Output of a DFT surrogate

We ran ML-r²SCAN on amorphous Si85Al5Y6Ti4 oxide (remark: a learned potential made the glass) and found that its predicted gap with tail states is 3.88 eV. We ran ML-r²SCAN on amorphous Mg64As36 oxynitride with 28% N (remark: a learned potential made the glass) and found that its predicted gap with tail states is 2.72 eV. When glassy Si-Ta-Ti-O-N (cation ratio Si:Ta:Ti = 81:10:9, N/(N+O) = 0.37) is calculated with ML-HSE (remark: a learned potential made the glass), the predicted gap with tail states is 3.12 eV. When glassy Si-Al-O-N (cation ratio Si:Al = 99:1, N/(N+O) = 0.06) is calculated with ML-HSE (remark: a learned potential made the glass), the predicted gap with tail states is 5.50 eV. When glassy Ge–Se–S (12 at.% Ge, 32 at.% Se and 56 at.% S) is calculated with ML-HSE (remark: a learned potential made the glass), the predicted gap without tail states is 2.80 eV. We ran ML-r2SCAN+D3 on glassy Ge–As–Se (29 at.% Ge, 6 at.% As and 65 at.% Se) (remark: a learned potential made the glass) and found that its predicted gap without tail states is 1.68 eV. We ran ML-HSE on amorphous Al43Si37Y20 oxynitride with 33% N (remark: a learned potential made the glass) and found that its predicted gap with tail states is 4.33 eV. When glassy Si-Al-O-N (cation ratio Si:Al = 92:8, N/(N+O) = 0.05) is calculated with ML-r²SCAN (remark: a learned potential made the glass), the predicted gap with tail states is 4.60 eV. When glassy Si-La-Sr-O-N (cation ratio Si:La:Sr = 68:27:5, N/(N+O) = 0.34) is calculated with ML-r²SCAN (remark: a learned potential made the glass), the predicted gap with tail states is 3.31 eV. When amorphous As83Sc17 oxide is calculated with ML-HSE (remark: a learned potential made the glass), the predicted gap with tail states is 4.57 eV. When glassy Ga–Ge–Si–Te–Se (7 at.% Ga, 28 at.% Ge, 5 at.% Si, 18 at.% Te and 42 at.% Se) is calculated with ML-HSE (remark: a learned potential made the glass), the predicted gap without tail states is 1.81 eV. When glassy Sb–Te (38 at.% Sb and 62 at.% Te) is calculated with ML-r2SCAN+D3 (remark: a learned potential made the glass), the predicted gap without tail states is 0.93 eV. When glassy silicon aluminum scandium oxide (Al/(Si+Al+Sc) = 0.15, Sc/(Si+Al+Sc) = 0.04) is calculated with ML-HSE (remark: a learned potential made the glass), the predicted gap with tail states is 5.99 eV. We ran ML-r2SCAN+D3 on glassy Ge–Si–Sb–Te–Se (6 at.% Ge, 12 at.% Si, 11 at.% Sb, 53 at.% Te and 18 at.% Se) (remark: a learned potential made the glass) and found that its predicted gap without tail states is 1.20 eV. When amorphous Ge22Sb18Te34S26 is calculated with ML-r2SCAN+D3 (remark: a learned potential made the glass), the predicted gap without tail states is 1.28 eV. When glassy SiYTiOx (Si:Y:Ti = 65:21:14) is calculated with ML-r²SCAN (remark: a learned potential made the glass), the predicted gap with tail states is 3.43 eV. We ran ML-r2SCAN+D3 on glassy Ge–Te (46 at.% Ge and 54 at.% Te) (remark: a learned potential made the glass) and found that its predicted gap without tail states is 0.95 eV. We ran ML-r²SCAN on amorphous Si59Sr33Y8 oxide (remark: a learned potential made the glass) and found that its predicted gap with tail states is 4.43 eV. We ran ML-r2SCAN+D3 on glassy Ge–Si–Te (28 at.% Ge, 15 at.% Si and 57 at.% Te) (remark: a learned potential made the glass) and found that its predicted gap without tail states is 1.07 eV. When amorphous Si51Al49 oxynitride with 39% N is calculated with ML-r²SCAN (remark: a learned potential made the glass), the predicted gap with tail states is 3.43 eV. When glassy Ge–Te–Se (8 at.% Ge, 31 at.% Te and 61 at.% Se) is calculated with ML-r2SCAN+D3 (remark: a learned potential made the glass), the predicted gap without tail states is 1.22 eV. We ran ML-r²SCAN on glassy silicon magnesium aluminum oxide (Mg/(Si+Mg+Al) = 0.08, Al/(Si+Mg+Al) = 0.05) (remark: a learned potential made the glass) and found that its predicted gap with tail states is 4.86 eV. We ran ML-r2SCAN+D3 on glassy Ge–Sb–Se–S (5 at.% Ge, 8 at.% Sb, 63 at.% Se and 24 at.% S) (remark: a learned potential made the glass) and found that its predicted gap without tail states is 1.59 eV. We ran ML-HSE on amorphous Ga44Si18Sb8Te19Se11 (remark: a learned potential made the glass) and found that its predicted gap without tail states is 1.74 eV. When glassy Ga–Ge–Te–S (12 at.% Ga, 31 at.% Ge, 18 at.% Te and 39 at.% S) is calculated with ML-HSE (remark: a learned potential made the glass), the predicted gap without tail states is 1.92 eV. When glassy SiTaOx (Si:Ta = 58:42) is calculated with ML-r²SCAN (remark: a learned potential made the glass), the predicted gap with tail states is 4.05 eV. We ran ML-r²SCAN on glassy SiMgTaOx (Si:Mg:Ta = 47:35:18) (remark: a learned potential made the glass) and found that its predicted gap with tail states is 4.05 eV. We ran ML-HSE on glassy Al-Si-O-N (cation ratio Al:Si = 66:34, N/(N+O) = 0.29) (remark: a learned potential made the glass) and found that its predicted gap with tail states is 4.31 eV. When glassy SiYMgOx (Si:Y:Mg = 64:31:5) is calculated with ML-HSE (remark: a learned potential made the glass), the predicted gap with tail states is 5.78 eV. We ran ML-HSE on amorphous Al50Sb45Ti5 oxide (remark: a learned potential made the glass) and found that its predicted gap with tail states is 4.05 eV. We ran ML-HSE on glassy GeMgOx (Ge:Mg = 55:45) (remark: a learned potential made the glass) and found that its predicted gap with tail states is 4.55 eV. When amorphous Y63Si37 oxynitride with 7% N is calculated with ML-r²SCAN (remark: a learned potential made the glass), the predicted gap with tail states is 3.97 eV.